These calculated values have been blurred a little, so none is exact

With approximate HSE06, we obtain for a zinc–hydrogen defect pair (Zn_{Ga}–Hᵢ) in CuAu-I ordered In₀.₅Ga₀.₅As in P4̄m2, No. 115 (ordered alloy structure) an association energy (energy cost of separating the pair) for Fermi level at the valence band maximum of 0.8 eV. With approximate HSE06, we obtain for In on Hf's site next to In on Hf's site in monoclinic HfO2 in P21/c an association energy (energy cost of separating the pair) for In_{Hf}× + In_{Hf}× ⇌ (In_{Hf}-In_{Hf})× of 1.3 eV. Calculations on a boron–tin defect pair (BGe–SnGe) in zincblende Si₀.₅Ge₀.₅ (ordered alloy structure) with approximate HSE06 (remark: B_Ge–Sn_Ge(-1) can rearrange into a lower defect; Sn_Ge(0) can rearrange into a lower defect) yield an association energy (energy cost of separating the pair) for Fermi level at the valence band maximum of -0.03 eV. Calculations on Mo on W's site next to a vacancy of Se in 2H-WSe2 in P63/mmc with approximate HSE06 yield an association energy (energy cost of separating the pair) for Mo_{W}× + V_{Se}′ ⇌ (Mo_{W}-V_{Se})′ of 0.35 eV. Calculations on an aluminum–aluminum defect pair (AlSi–AlSi) in low quartz (SiO₂) with approximate HSE06 yield an association energy (energy cost of separating the pair) for Al_{Si}× + Al_{Si}× ⇌ (Al_{Si}-Al_{Si})× of 0.58 eV. With approximate HSE06, we obtain for Si on Al's site next to interstitial H in theta-Al2O3 in C2/m an association energy (energy cost of separating the pair) for Fermi level at the valence band maximum of -0.25 eV. With approximate HSE06, we obtain for a fluorine–germanium defect pair (FO–GeZr) in monoclinic ZrO₂ an association energy (energy cost of separating the pair) for F_{O}• + Ge_{Zr}′′ ⇌ (F_{O}-Ge_{Zr})′ of 0.79 eV. Calculations on an aluminum–hydrogen defect pair (Al_{Zn}–Hᵢ) in wurtzite ZnO with approximate HSE06 yield an association energy (energy cost of separating the pair) for Fermi level at the conduction band minimum of -0.42 eV. With approximate HSE06, we obtain for a nitrogen–oxygen defect pair (N_{C}–Oᵢ) in 4H-SiC in P6₃mc, No. 186 an association energy (energy cost of separating the pair) for Fermi level at the valence band maximum of 0.17 eV. Calculations on a fluorine–antimony defect pair (FO–SbGe) in rutile GeO₂ in P4₂/mnm, No. 136 with approximate HSE06 yield an association energy (energy cost of separating the pair) for F_{O}• + Sb_{Ge}• ⇌ (F_{O}-Sb_{Ge})•• of -0.72 eV. With approximate HSE06, we obtain for an aluminum–oxygen defect pair (Al_{Y}–Oᵢ) in cubic Y₂O₃ an association energy (energy cost of separating the pair) for neutral defects of 0.67 eV. Calculations on F on O's site next to Y on La's site in hexagonal La2O3 in P-3m1 with approximate HSE06 (remark: a level of F_O(0) may be missing) yield an association energy (energy cost of separating the pair) for neutral defects of -0.16 eV.